Estimates, from a fitted model

# ML-estimated band-gap energy [electron-volts]; ML-estimated bulk modulus [gigapascals]; ML-estimated Debye temperature Θ_D [K]; ML-estimated polycrystalline shear modulus [gigapascals]
NaGaSe2 (sodium gallium selenide) is 2.93 31 207 14.1
MgCdCo4Se8 (magnesium cadmium cobalt selenide) is 0.59 80 271 31.6
LiCrS1.95Se0.05 is 1.46 66 417 43.8
CsBi3Te2Se3 is 0.23 31 153 16.4
Al0.39Ga0.61As (aluminum gallium arsenide) is 1.93 76 351 44.6
Sr(AlS2)2 (#122) is 4.94 43 337 25.0
NaCl0.97Rh0.03 is 6.16 24 310 14.2
Ba1.764H2.529Br0.6Cl0.4 is 3.18 29 230 18.5